Approximate values from a learned model for materials that may not exist (not first-principles results):

[ML-DFT (r2SCAN)] NiCuZn in C2/m: unscreened Drude plasma energy = 6.30 eV
[ML-DFT (r2SCAN)] YAgRhFe2 in I-4m2: unscreened Drude plasma energy = 3.93 eV
[ML-DFT (r2SCAN)] Hf5Zr5Al3In3O2 in R-3m: unscreened Drude plasma energy = 2.23 eV
[ML-DFT (r2SCAN)] Mg2TaTi8 in I4/m: unscreened Drude plasma energy = 2.08 eV
[ML-DFT (r2SCAN)] Y3ScIr8 in R3m: unscreened Drude plasma energy = 2.56 eV
[ML-DFT (r2SCAN)] Ti5WAl2 in I4/mmm: unscreened Drude plasma energy = 2.68 eV
[ML-r²SCAN+rVV10] La6Sn2AsS3 in C2/m: unscreened Drude plasma energy = 2.57 eV
[ML-r²SCAN+rVV10] Nb2V3Se4S6 in Cmm2: unscreened Drude plasma energy = 1.26 eV
[ML-DFT (r2SCAN)] ScBi3Si2 in P-62m: unscreened Drude plasma energy = 3.36 eV
[ML-DFT (r2SCAN)] Sr3Ag7Bi3PtAu in Amm2: unscreened Drude plasma energy = 3.35 eV
[ML-DFT (r2SCAN)] V10CrGa2FeRu2 in Pm: unscreened Drude plasma energy = 2.52 eV
[ML-DFT (r2SCAN)] LaIr6Ge3Zn in P-6m2: unscreened Drude plasma energy = 2.92 eV
[ML-DFT (r2SCAN)] CrSi12Ni4Ge4Ir3 in Aea2: unscreened Drude plasma energy = 2.81 eV
[ML-DFT (r2SCAN)] Sc4Zr5 in P2221: unscreened Drude plasma energy = 2.13 eV
[ML-r²SCAN+rVV10] CsMo2O4 in P63/m: unscreened Drude plasma energy = 1.44 eV
[ML-DFT (r2SCAN)] Ni9Cu2Sn in P4/mmm: unscreened Drude plasma energy = 4.35 eV
[ML-DFT (r2SCAN)] Sc2ZnNb3 in P3m1: unscreened Drude plasma energy = 3.29 eV
[ML-DFT (r2SCAN)] Zr6Cr11Bi6As2 in P-3m1: unscreened Drude plasma energy = 1.71 eV
[ML-DFT (r2SCAN)] SrMnSi6N in P31m: unscreened Drude plasma energy = 1.82 eV
[ML-DFT (r2SCAN)] MgZn in P4mm: unscreened Drude plasma energy = 8.04 eV
[ML-DFT (r2SCAN)] Cd8Rh2Al in Imm2: unscreened Drude plasma energy = 4.66 eV
[ML-r²SCAN+rVV10] BaBP in P21/m: unscreened Drude plasma energy = 1.91 eV
[ML-DFT (r2SCAN)] Ca5PdIr2 in I4/mcm: unscreened Drude plasma energy = 2.33 eV
[ML-DFT (r2SCAN)] La2Sr2Ga3 in C2/m: unscreened Drude plasma energy = 2.38 eV
[ML-DFT (r2SCAN)] Ba2Pd4GaSi3 in P-4m2: unscreened Drude plasma energy = 4.25 eV
[ML-r²SCAN+rVV10] MgInBi in Pnma: unscreened Drude plasma energy = 3.16 eV
[ML-DFT (r2SCAN)] Y2ZrAlN in P4/mmm: unscreened Drude plasma energy = 3.74 eV
[ML-DFT (r2SCAN)] Y2Zn in I4/mmm: unscreened Drude plasma energy = 2.82 eV
[ML-DFT (r2SCAN)] Ca2Pt5Ga4 in Fmmm: unscreened Drude plasma energy = 3.82 eV
[ML-DFT (r2SCAN)] Hf4Cu12SnGe in P63/m: unscreened Drude plasma energy = 2.91 eV
[ML-DFT (r2SCAN)] BaZr2Se4 in P2/m: unscreened Drude plasma energy = 3.05 eV
[ML-DFT (r2SCAN)] La4Y3Mg2Co2 in P42/nnm: unscreened Drude plasma energy = 2.49 eV